Task: estimate the ML-r2SCAN with HSE06 band edges result for an Y3Au2/Cd2SeTe(110) Schottky contact (remark: this method failed a lab check).
Answer: n-type barrier height -0.33 eV

Q: What does ML-r2SCAN+rVV10 with HSE06 band edges give for the Cu2HgSiS4(110)/SnO2(100) heterojunction, fit 2?
A: The valence band lineup (Cu2HgSiS4 measured from SnO2) is 2.78 eV.

Task: estimate the ML-r²SCAN result for amorphous 76.8SiO2-8.1Y2O3-15.1SrO (mol%) (remark: a learned potential made the glass).
Answer: estimated band gap including tail states 4.60 eV

Task: estimate the ML-r²SCAN result for a RhPb2/InP(001) Schottky contact.
Answer: interface energy per unit area 0.54 J m-2

Task: estimate the ML-r2SCAN+U+rVV10 result for Sc2CO3Cl2 [P21/m].
Answer: enthalpy of formation -2.61 eV/atom

Task: estimate the ML-r²SCAN result for the (001) face of TaNi9Ga2 intermetallic [P4/mmm].
Answer: E_surf 2.25 J m-2

Q: What does ML-r²SCAN give for Al4Ca2Se4SO3 [Cccm] (at 300 kelvin)?
A: The lattice thermal conductivity κl in the absence of isotopic disorder is 1.86 W/(m K).

Q: What does an ML model of a dielectric-dependent hybrid+SOC give for the SrxPb1−xSnO3 (x = 0.5)/PbHfO3 heterojunction (substrate: NdScO3(001)) (remark: this method failed a lab check)?
A: The conduction band lineup (PbHfO3 measured from Sr0.5Pb0.5SnO3) is 0.29 eV.

Q: What does ML-r²SCAN give for the (31-1) face of HgVO3 (mercury vanadium oxide) [C2/m]?
A: The valence band maximum below the vacuum level is 7.12 eV.

Task: estimate the ML-r2SCAN+rVV10 result for a bilayer of PbF4 (remark: this method failed a lab check).
Answer: W_sep 0.437 J m-2

Task: estimate the ML-r2SCAN+U result for Li3CoAg2O4 (lithium cobalt silver oxide) [P63mc].
Answer: modulus of elasticity in shear 29.8 GPa

Q: What does ML-r2SCAN+rVV10 with HSE06 band edges give for Ag(111) on a MgWO4(010) (wolframite type) substrate?
A: The n-type barrier height is 0.97 eV.

Q: What does ML-r²SCAN give for MgV3N2 (magnesium vanadium nitride) [P63/mmc]?
A: The enthalpy of formation is -0.91 eV/atom.

Q: What does ML-r²SCAN give for the (111) surface of CaHf2O5 [Pbam]?
A: The valence band maximum below the vacuum level is 6.27 eV.

Q: What does ML-r²SCAN give for a Pt3Zn/3C-SiC(110) Schottky contact?
A: The interface energy per unit area is 0.73 J m-2.

Task: estimate the ML-r2SCAN+rVV10 result for MgZn2Ag6I12 (magnesium zinc silver iodide) [P-1].
Answer: CBM effective mass 0.28 m0

Q: What does ML-DD-RSH-CAM give for Cl on O's site in BaTi2O5 [Pnma] (remark: further charges may be stable)?
A: The (+/0) defect level above the top of the valence band is 4.53 eV.

Task: estimate the ML-HSE06, on the structure from r2SCAN+U result for Li6Mg3CrPd2O12 [P1].
Answer: ion-clamped dielectric constant 4.42

Q: What does ML-r²SCAN give for Cs2Ba2OTe2 [I4/mmm] (remark: without LO-TO splitting)?
A: The ω_max(Γ) is 254 cm-1.

Q: What does ML-r²SCAN give for YZn2Rh intermetallic [Pnma]?
A: The bulk modulus B is 102 GPa.

Q: What does ML-r²SCAN give for Ca6Mg4Ag2Ir3 [R-3]?
A: The modulus of elasticity in shear is 22.5 GPa.

Q: What does ML-r2SCAN+rVV10 give for the (221) face of Li2YBiS4 (lithium yttrium bismuth sulfide) [P2/m]?
A: The valence band maximum below the vacuum level is 5.27 eV.

Task: estimate the ML-r²SCAN result for a neutral missing Ca atom in CaRh2Si2 (calcium rhodium silicide) [I4/mmm] (in the calcium-rich limit).
Answer: E_form 3.59 eV

Q: What does ML-r²SCAN give for LaSi2 [I4/mmm]?
A: The bulk modulus B is 78 GPa.

Q: What does ML-r²SCAN give for amorphous 87SiO2-7.3B2O3-5.6Al2O3 (mol%) (remark: a learned potential made the glass)?
A: The DC dielectric constant is 3.91.

Q: What does ML-r²SCAN give for an amorphous SiO2/HfO2 gate stack with 50% Lu–50% Yb oxide dipole layer (remark: a learned potential made the glass; this method failed a lab check; the HfO2 is largely crystalline)?
A: The Vt shift is -0.262 V.

Q: What does ML-r²SCAN give for an amorphous SiO2/HfO2 gate stack with 75% B–25% Pm oxide dipole layer (remark: a learned potential made the glass; this method failed a lab check; the HfO2 is largely crystalline)?
A: The Vt shift is -0.295 V.

Task: estimate the ML-r2SCAN+rVV10 result for amorphous Si57Zr43 oxide (remark: a learned potential made the glass).
Answer: ρ 3.50 g cm⁻³

Q: What does ML-r2SCAN+rVV10 give for AcBaO2I [I4mm]?
A: The valence-band hole effective mass is 1.80 m0.

Q: What does ML-r²SCAN give for the (0001) face of SrLa2Rh6 intermetallic [P6/mmm]?
A: The work function φ is 2.13 eV.

Task: estimate the ML-HSE result for C34H28O2 [P-1].
Answer: estimated band gap Eg 3.40 eV

Q: What does ML-r²SCAN give for amorphous Si71V29 oxynitride with 14% N (remark: a learned potential made the glass)?
A: The formation energy E_f is -2.55 eV/atom.